## a-Zr0.39Ti0.31Hf0.26Nb0.04Ox
ML-r2SCAN+rVV10 results
remark: a learned potential made the glass
Young's modulus: 134 GPa

## amorphous phosphorus lutetium tellurium oxynitride (P0.69Lu0.24Te0.07O0.89N0.89)
ML-r2SCAN+rVV10 results
remark: a learned potential made the glass
Young's modulus: 112 GPa

## amorphous titanium silicon oxide (Si/(Ti+Si) = 0.15)
ML-r2SCAN+rVV10 results
remark: a learned potential made the glass
Young's modulus: 110 GPa

## a-In0.49Zn0.3Si0.21Ox
ML-r2SCAN+rVV10 results
remark: a learned potential made the glass
Young's modulus: 95 GPa

## amorphous Si74Zr26 oxide
ML-r2SCAN+rVV10 results
remark: a learned potential made the glass
Young's modulus: 68 GPa

## amorphous P78B10Co12
ML-DFT-r2SCAN results
remark: a learned potential made the glass; the modulus is about 15% above a fully relaxed glass's
Young's modulus: 79 GPa

## amorphous Zr59La41 oxide
ML-r2SCAN+rVV10 results
remark: a learned potential made the glass
Young's modulus: 108 GPa

## amorphous Ge17Sn5Sb78
ML-r2SCAN+rVV10 results
remark: a learned potential made the glass
Young's modulus: 35.3 GPa

## a-Fe–Zr–Si–B (41 at.% Fe, 11 at.% Zr, 32 at.% Si and 16 at.% B)
ML-DFT-r2SCAN results
remark: a learned potential made the glass; the modulus is about 15% above a fully relaxed glass's
Young's modulus: 171 GPa

## amorphous silicon strontium oxynitride (Si0.62Sr0.38O1.158N0.308)
ML-r2SCAN+rVV10 results
remark: a learned potential made the glass
Young's modulus: 78 GPa

## a-In0.49Si0.26Al0.25Ox
ML-r2SCAN+rVV10 results
remark: a learned potential made the glass
Young's modulus: 101 GPa

## a-SiAlOx (Si:Al = 92:8)
ML-r2SCAN+rVV10 results
remark: a learned potential made the glass
Young's modulus: 71 GPa

## a-HfTiZrOx (Hf:Ti:Zr = 45:35:20)
ML-r2SCAN+rVV10 results
remark: a learned potential made the glass
Young's modulus: 138 GPa

## amorphous silicon barium strontium oxynitride (Si0.62Ba0.33Sr0.05O1.433N0.125)
ML-r2SCAN+rVV10 results
remark: a learned potential made the glass
Young's modulus: 60 GPa

## a-Ge–Sb–Se (84 at.% Ge, 5 at.% Sb and 11 at.% Se)
ML-r2SCAN+rVV10 results
remark: a learned potential made the glass
Young's modulus: 67 GPa

## amorphous Zr43C27N30 at 2.970 g/cm³
ML-r2SCAN+rVV10 results
remark: a learned potential made the glass
Young's modulus: 264 GPa

## a-Zr0.5P0.44Zn0.06Ox
ML-r2SCAN+rVV10 results
remark: a learned potential made the glass
Young's modulus: 81 GPa

## amorphous Sb30Sn12Ge16Te42
ML-r2SCAN+rVV10 results
remark: a learned potential made the glass
Young's modulus: 27.5 GPa

## a-NbSiNaOx (Nb:Si:Na = 77:14:9)
ML-r2SCAN+rVV10 results
remark: a learned potential made the glass
Young's modulus: 61 GPa

## amorphous In52Ge17Te24S7
ML-r2SCAN+rVV10 results
remark: a learned potential made the glass
Young's modulus: 39.5 GPa

## a-Ga–Si–Te–Se (19 at.% Ga, 19 at.% Si, 45 at.% Te and 17 at.% Se)
ML-r2SCAN+rVV10 results
remark: a learned potential made the glass
Young's modulus: 22.8 GPa

## a-Ta0.39Al0.31Bi0.3Ox
ML-r2SCAN+rVV10 results
remark: a learned potential made the glass
Young's modulus: 82 GPa

## a-ZrMgOx (Zr:Mg = 90:10)
ML-r2SCAN+rVV10 results
remark: a learned potential made the glass
Young's modulus: 140 GPa

## Co–Nb–W metallic glass (71 at.% Co, 20 at.% Nb and 9 at.% W)
ML-DFT-r2SCAN results
remark: a learned potential made the glass; the modulus is about 15% above a fully relaxed glass's
Young's modulus: 165 GPa